PdBi2–monolayer ZrNCl interface / ML-r2SCAN+rVV10 with HSE06 band edges (remark: this method failed a lab check) / electron barrier 0.1 eV
HfSiS–monolayer HfS2 interface / ML-r2SCAN+rVV10 with HSE06 band edges (remark: this method failed a lab check) / electron barrier 0.3 eV
Mg(0001)–monolayer Bi2Se3 interface / ML-r2SCAN+rVV10 with HSE06 band edges (remark: this method failed a lab check) / electron barrier -0.9 eV
MoSi2(110)–monolayer PdSe2 interface / ML-r2SCAN+rVV10 with HSE06 band edges (remark: this method failed a lab check) / electron barrier 0.8 eV
AuIn2(111)–monolayer TiS3 interface / ML-r2SCAN+rVV10 with HSE06 band edges (remark: this method failed a lab check) / electron barrier 0.2 eV
Ag(111)–monolayer GeSe interface / ML-r2SCAN+rVV10 with HSE06 band edges (remark: this method failed a lab check) / electron barrier 0.8 eV
Ni(100)–monolayer SnS interface / ML-r2SCAN+rVV10 with HSE06 band edges (remark: this method failed a lab check) / electron barrier 0.7 eV
monolayer PtS2 on ZrSiSe / ML-r2SCAN+rVV10 with HSE06 band edges (remark: this method failed a lab check) / electron barrier 0.8 eV
monolayer phosphorene on TaSe2 / ML-r2SCAN+rVV10 with HSE06 band edges (remark: this method failed a lab check) / electron barrier 1.3 eV
monolayer ZrNCl on Pb(111) / ML-r2SCAN+rVV10 with HSE06 band edges (remark: this method failed a lab check) / electron barrier 0.1 eV
ZrTe2–monolayer MoTe2 interface / ML-r2SCAN+rVV10 with HSE06 band edges (remark: this method failed a lab check) / electron barrier 1.2 eV
monolayer InSe on MoSi2(110) / ML-r2SCAN+rVV10 with HSE06 band edges (remark: this method failed a lab check) / electron barrier 0.2 eV